# Machine-learning estimates (not calculations)

| Compound | Space group | Method | Result |
|---|---|---|---|
| AuSiF6 | P-1 | ML-r2SCAN+rVV10 | TD 232 K |
| Ba2FePd2 | Immm | ML-r2SCAN | ρλ 28.3 ×10⁻¹⁶ Ω m² |